Formula, Space group, Theory, Electron-phonon resistivity at 300 K [micro-ohm cm]
YPt₂Al, Fm3̄m, ML-r²SCAN, 34.9